Formula	Space group	Case	Theory	LTC along the c-axis [W m⁻¹ K⁻¹]
LaBiS<sub>6</sub>	Pmma, no. 51	absolute temperature 300 K	ML-r2SCAN+rVV10	0.9
Sr<sub>2</sub>Hf<sub>3</sub>S<sub>8</sub>	C2/m, no. 12	absolute temperature 300 K	ML-r2SCAN+rVV10	4
Al(TeS<sub>4</sub>)F	C2/c, no. 15	absolute temperature 300 K	ML-r2SCAN meta-GGA	2.2
BaFe<sub>4</sub>O<sub>7</sub>	C2/c, no. 15	absolute temperature 300 K	ML-r2SCAN meta-GGA	4
HgIrO<sub>3</sub>	P-1, no. 2	absolute temperature 300 K	ML-r2SCAN meta-GGA	4
RbBe<sub>2</sub>SbH<sub>2</sub>	Cmcm, no. 63	absolute temperature 300 K	ML-r2SCAN meta-GGA	6
Cd<sub>2</sub>OSe	Cm, no. 8	absolute temperature 300 K	ML-r2SCAN meta-GGA	2.3
Na<sub>3</sub>AlAs<sub>2</sub>	Ibam, no. 72	absolute temperature 300 K	ML-r2SCAN meta-GGA	1.5
Mg<sub>4</sub>HgRh<sub>2</sub>S<sub>8</sub>	P42<sub>1</sub>2, no. 90	absolute temperature 300 K	ML-r2SCAN meta-GGA	3.4
BaCrSi4O10	P4/ncc	at 300 K	ML-r2SCAN+U	0.9
InYSe<sub>3</sub>	Pnma, no. 62	absolute temperature 300 K	ML-r2SCAN+rVV10	0.9
MgGa<sub>4</sub>HgS<sub>8</sub>	Fmm2, no. 42	absolute temperature 300 K	ML-r2SCAN+rVV10	1.4
Te6S7	Imm2	at 300 K	ML-r2SCAN meta-GGA	0.5
CsAgOsBr3Cl3	P1	at 300 K	ML-r2SCAN+rVV10	0.4
Cs<sub>7</sub>NaBe<sub>4</sub>Br<sub>2</sub>Cl<sub>14</sub>	P-1, no. 2	absolute temperature 300 K	ML-r2SCAN meta-GGA	0.4
Ba<sub>4</sub>CdSn<sub>2</sub>AsP<sub>5</sub>	P-1, no. 2	absolute temperature 300 K	ML-r2SCAN meta-GGA	1.3